formula & functional & grain-boundary segregation free energy ΔG$_{seg}$ [eV] \\
\hline
Au in Cu at 800 K & ML-r²SCAN & -0.32 \\
Ta in the Al matrix (T = 550 K) & ML-r²SCAN & -0.32 \\
Ca in the Pt matrix (T = 800 K) & ML-r²SCAN & -0.76 \\
Pd in Au at 450 K & ML-r²SCAN & -0.05 \\